| Compound | Symmetry | System | Theory | Result |
|---|---|---|---|---|
| InHf2N(0001) surface | P6_3/mmc | - | ML-RPBE | OOH adsorption energy (RPBE) 1.63 eV |
| Nb4Si(110) surface | C2/m | - | ML-RPBE | OH adsorption energy (RPBE) -1.55 eV |
| Ba5LaO6 | C2/m | (100) surface | ML-r2SCAN meta-GGA | energy of fluorine adsorption with the regularized-restored SCAN (r²SCAN) functional -2.73 eV |
| Sc4Co2Hf5 | P2/m | (10-1) surface | ML-r2SCAN meta-GGA | energy of fluorine adsorption with the regularized-restored SCAN (r²SCAN) functional -3.05 eV |
| orthorhombic ZnSiO3 pyroxene(010) surface | - | - | an ML model of the study of adsorption in HSE06+D4 (starting from r2SCAN's structures) | HSE06+D4 adsorption energy of fluorine 1.84 eV |
| La8As5S3(10-17) surface | R-3m | - | an ML model of the study of adsorption in HSE06+D4 (starting from r2SCAN's structures) | HSE06+D4 adsorption energy of hydrogen 0.07 eV |
| Y5Nb2Ge2B2 | Cmcm | (111) surface | an ML model of the study of adsorption in HSE06 (starting from r2SCAN's structures) | adsorption energy E_ads of F at the HSE06 level -3.07 eV |
| ZnCu6Ti(001) surface | Pmm2 | - | ML-RPBE | CO adsorption energy (RPBE) -1.04 eV |
| AuAl(01-12) surface | R-3m | - | ML-RPBE | OOH adsorption energy (RPBE) 2.46 eV |
| Ir3Ni4Mn(01-18) surface | R-3m | - | ML-RPBE | COOH adsorption energy (RPBE) -0.93 eV |
| La7SbAs5(010) surface | Cmcm | - | ML-RPBE | ΔE_H (RPBE) -0.62 eV |
| Au5Pt3(010) surface | Cmmm | - | ML-RPBE | ΔE_H (RPBE) -0.08 eV |